Properties predicted by machine learning for possibly hypothetical materials.

formula & space group & theory & predicted energy gap [eV] \\
\hline
Cs1 F6 Np1 Rb1 & P-1 & ML-DFT (r2SCAN) & 1.76 \\
Ce1 Na1 Ni1 S3 & Cmcm & ML-DFT (r2SCAN) & 0.04 \\
Cu1 La2 Rh3 Sn4 & P-4m2 & ML-DFT (r2SCAN) & 0.00 \\
Ca2 Cl2 S1 & P-3m1 & ML-r²SCAN+rVV10 & 4.14 \\
N6 Sb3 Sc7 & P4/nmm & ML-r²SCAN+rVV10 & 0.00 \\
Ga1 Ni2 S1 Se2 & Cc & ML-DFT (r2SCAN) & 0.06 \\
FeIrO2 & Cmm2 & ML-r²SCAN+rVV10 & 0.00 \\
Hf1 Mg1 O4 Rb2 & P2/c & ML-r²SCAN+rVV10 & 4.40 \\
Ta4Mo4Rh & Cm & ML-DFT (r2SCAN) & 0.00 \\
In1 Pt1 Ti1 & Pnma & ML-DFT (r2SCAN) & 0.00 \\
Ba16Sn7WO32 & P2/m & ML-r²SCANh & 1.22 \\
Zn2AsI & Pmmn & ML-r²SCAN+rVV10 & 1.32 \\
ordered Cs1.75Rb0.25CdI4 & P2_1/m & ML-DFT (r2SCAN) & 3.23 \\
Hf2FeO & Cmmm & ML-DFT (r2SCAN) & 0.00 \\
Au1 O6 Sb1 Zn2 & P-1 & ML-r²SCAN+rVV10 & 1.64 \\
K2 Pt1 S12 Si5 & P4/mbm & ML-DFT (r2SCAN) & 2.25 \\